Machine-learning estimates, not calculations

Formula  Theory  Remark  Separation work [J/m²]
GaF₃ (011̄2) [R3̄c] grown on BaI₂ (101) [Pnma]  estimated r2SCAN+rVV10  -  0.58
Nb₃Au (100) [Pm3̄n] grown on NbAs (001) [I4₁md]  estimated r2SCAN+rVV10  -  4.23
Y₂BiO₂ (101) [I4/mmm] grown on YB₂ (101̄1) [P6/mmm]  estimated r2SCAN+rVV10  -  1.45
WN (0001) [P6̄m2] grown on VN (100) [Fm3̄m]  estimated r2SCAN+rVV10  -  3.57
Zr (101̄1) [P6₃/mmc] grown on SiTe₂ (0001) [P3̄m1]  estimated r2SCAN+rVV10  -  2.98
Rh (100) [Fm3̄m] grown on Cr₃C (011) [Pnma]  estimated r2SCAN+rVV10  -  5.51
Nb₃Sn (100) [Pm3̄n] grown on Dy₂O₂Te (102) [I4/mmm]  estimated r2SCAN+rVV10  this method failed a lab check: work of separation  1.72
Fe₄N (100) [Pm3̄m] grown on PdAs₂ (100) [Pa3̄]  estimated r2SCAN+rVV10  -  3.14
Pt₂Si₃ (0001) [P6₃/mmc] grown on NdGa₂ (0001) [P6/mmm]  estimated r2SCAN+rVV10  -  3.05
ZrCl₂ (0001) [R3m] grown on MgF₂ (110) [P4₂/mnm]  estimated r2SCAN+rVV10  -  0.23
ZrSiS (001) [P4/nmm] grown on Se (101̄0) [P3₁21]  estimated r2SCAN+rVV10  this method failed a lab check: work of separation  0.23
P4/mmm FePt(001) on P4/nmm AcOBr(001)  estimated r2SCAN+rVV10  this method failed a lab check: work of separation  0.72
HfSiS (001) [P4/nmm] grown on Lu (101̄0) [P6₃/mmc]  estimated r2SCAN+rVV10  -  2.01
CuAl₂ (110) [I4/mcm] grown on In (110) [I4/mmm]  estimated r2SCAN+rVV10  -  1.43
SrF₂ (110) [Fm3̄m] grown on CoAsS (120) [Pca2₁]  estimated r2SCAN+rVV10  -  0.45
TmTl (110) [Pm3̄m] grown on K₃P (101̄0) [P6₃/mmc]  estimated r2SCAN+rVV10  this method failed a lab check: work of separation  0.7